Output of a DFT surrogate for possibly hypothetical materials:

Al4Ga2NiPd in P6_3mc, no. 186
functional: ML-DFT (r2SCAN)
Im ε_inter at ħω = 5 eV: 7.20

Li3ScMo2Rh6 in Immm, no. 71
functional: ML-DFT (r2SCAN)
Im ε_inter at ħω = 5 eV: 8.6

CuRh2O4 in Fd-3m, no. 227
functional: ML-r2SCAN+U
Im ε_inter at ħω = 5 eV: 4.65

Ti22Ru21W2C10 in P1, no. 1
functional: ML-r2SCAN+rVV10
Im ε_inter at ħω = 5 eV: 13.3

RuNbS2 in P-6m2, no. 187
functional: ML-DFT (r2SCAN)
Im ε_inter at ħω = 5 eV: 9.1

Sr14LaZr7Ga14Rh14 in P1, no. 1
functional: ML-DFT (r2SCAN)
Im ε_inter at ħω = 5 eV: 5.65

Y2Pd5Si in Pbcm
functional: ML-DFT (r2SCAN)
Im ε_inter at ħω = 5 eV: 7.31

TmCr4GaNiGe6 in P-42m, no. 111
functional: ML-DFT (r2SCAN)
Im ε_inter at ħω = 5 eV: 13.7

BaCu3V4N12 in Im-3, no. 204
functional: ML-DFT (r2SCAN)
Im ε_inter at ħω = 5 eV: 6.07

Ca3Ga in Cmcm
functional: ML-r2SCAN+rVV10
Im ε_inter at ħω = 5 eV: 3.55

Mn2W2Mo3 in C2/m
functional: ML-DFT (r2SCAN)
Im ε_inter at ħω = 5 eV: 17.1

Ir2Cu5Ge in Pbam, no. 55
functional: ML-DFT (r2SCAN)
Im ε_inter at ħω = 5 eV: 7.00

La3Mg2Bi4Ga2 in P-3m1, no. 164
functional: ML-DFT (r2SCAN)
Im ε_inter at ħω = 5 eV: 8.45

V2PtC in R-3m
functional: ML-DFT (r2SCAN)
Im ε_inter at ħω = 5 eV: 11.5

Mg4AgZn2 in R3c, no. 161
functional: ML-DFT (r2SCAN)
Im ε_inter at ħω = 5 eV: 1.56

VTi4Fe5 in P4/mmm, no. 123
functional: ML-DFT (r2SCAN)
Im ε_inter at ħω = 5 eV: 10.4

Ca2AuGe3 in R-3m, no. 166
functional: ML-DFT (r2SCAN)
Im ε_inter at ħω = 5 eV: 6.96

Ta5Mo3 in P3m1, no. 156
functional: ML-DFT (r2SCAN)
Im ε_inter at ħω = 5 eV: 17.7

Zr2Pd9Bi in P4/mmm, no. 123
functional: ML-DFT (r2SCAN)
Im ε_inter at ħω = 5 eV: 8.19

Pt6WSb2 in P-62m
functional: ML-DFT (r2SCAN)
Im ε_inter at ħω = 5 eV: 10.2

Ru4Co5 in I4/mmm, no. 139
functional: ML-DFT (r2SCAN)
Im ε_inter at ħω = 5 eV: 6.56

Ca3Ag3Al8 in Immm, no. 71
functional: ML-DFT (r2SCAN)
Im ε_inter at ħω = 5 eV: 4.14

Mg6Sc3Al3Si4Pt2 in Cmmm, no. 65
functional: ML-DFT (r2SCAN)
Im ε_inter at ħω = 5 eV: 8.07

Pd7C2Te in I4/mmm
functional: ML-DFT (r2SCAN)
Im ε_inter at ħω = 5 eV: 7.08

Zr4RhOs2 in R-3m, no. 166
functional: ML-DFT (r2SCAN)
Im ε_inter at ħω = 5 eV: 14.9

Ba2Sr2Ca15Mg2Zn2 in F-43m, no. 216
functional: ML-DFT (r2SCAN)
Im ε_inter at ħω = 5 eV: 2.48

Sc4SiPd8Au3 in Pnma, no. 62
functional: ML-DFT (r2SCAN)
Im ε_inter at ħω = 5 eV: 8.36

ScYCu5Si2 in P4/mmm, no. 123
functional: ML-DFT (r2SCAN)
Im ε_inter at ħω = 5 eV: 8.18

Hf4ZnN2 in Cmcm, no. 63
functional: ML-DFT (r2SCAN)
Im ε_inter at ħω = 5 eV: 6.96

Ba3Sn4Bi in I4/mcm, no. 140
functional: ML-DFT (r2SCAN)
Im ε_inter at ħω = 5 eV: 5.84

Mg6GaBi2 in Immm, no. 71
functional: ML-r2SCAN+rVV10
Im ε_inter at ħω = 5 eV: 4.36

Zr4Sc3Ti2Zn3 in P4/mmm, no. 123
functional: ML-DFT (r2SCAN)
Im ε_inter at ħω = 5 eV: 6.30